Estimates for ideal, clean interfaces

orthorhombic HfSi(001)/orthorhombic YSi(111)
functional: surrogate r2SCAN+rVV10
work of separation W_sep: 2.1 J/m²

rhombohedral BaNiF6(10-10)/orthorhombic Ag2BaSnSe4(001)
functional: surrogate r2SCAN+rVV10
work of separation W_sep: 0.79 J/m²

tetragonal Cu2HgSiTe4(110)/cubic AlSb(110)
functional: surrogate r2SCAN+rVV10
work of separation W_sep: 0.73 J/m²

cubic TiRe(110)/cubic NaI(100)
functional: surrogate r2SCAN+rVV10
remark: this method failed a lab check: work of separation
work of separation W_sep: 0.76 J/m²